Neural-network predictions for known or invented materials (not simulated directly):

ML-HSE06 run on K2MgGeO4 (space group Pca21), Sb on Ge's site (remark: further charges may be stable) finished: (1-/0) thermodynamic transition level above the valence band edge = 3.93 eV
ML-r2SCAN with HSE06 band edges run on Cd2YKTe4 (space group P-3m1, no. 164), K_Te (remark: further charges may be stable) finished: (1-/0) thermodynamic transition level above the valence band edge = 1.41 eV
ML-r2SCAN with HSE06 band edges run on In2O5V (space group P-1, no. 2), Va_In (remark: further charges may be stable) finished: (1-/0) thermodynamic transition level above the valence band edge = 0.97 eV
ML-r2SCAN with HSE06 band edges run on BiAs3O6 (space group P-1, no. 2), Si_As (remark: further charges may be stable) finished: (1-/0) thermodynamic transition level above the valence band edge = 2.22 eV
ML-r2SCAN+rVV10 with HSE06 band edges run on Mg3TeSe2 (space group Cc, no. 9), Cl_Se (remark: further charges may be stable) finished: (1-/0) thermodynamic transition level above the valence band edge = 3.12 eV
ML-r2SCAN+rVV10 with HSE06 band edges run on CuBr (space group Fm-3m, no. 225), Cu_Br (remark: further charges may be stable) finished: (1-/0) thermodynamic transition level above the valence band edge = 1.24 eV
ML-HSE06 run on WMg3N4 (space group Pmn2_1, no. 31), W_N (remark: further charges may be stable) finished: (1-/0) thermodynamic transition level above the valence band edge = 3.72 eV
ML-r2SCAN with HSE06 band edges run on CdZnSi2P4 (space group I-4), Li on Zn's site (remark: further charges may be stable) finished: (1-/0) thermodynamic transition level above the valence band edge = 0.05 eV
ML-r2SCAN+rVV10 with HSE06 band edges run on K4CdAsP (space group R3m), As on K's site (remark: further charges may be stable) finished: (1-/0) thermodynamic transition level above the valence band edge = 1.29 eV
ML-r2SCAN with HSE06 band edges run on Hg2BrF (space group I4_1/amd, no. 141), F_i (remark: further charges may be stable) finished: (1-/0) thermodynamic transition level above the valence band edge = 0.79 eV
ML-r2SCAN with HSE06 band edges run on BaY2Si2O7F2 (space group P-1), K on Ba's site (remark: further charges may be stable) finished: (1-/0) thermodynamic transition level above the valence band edge = 1.40 eV
ML-HSE06 run on Tm2Cu2SeS3 (space group P-3m1), Tm on Cu's site (remark: further charges may be stable; 4f levels left out) finished: (1-/0) thermodynamic transition level above the valence band edge = 2.34 eV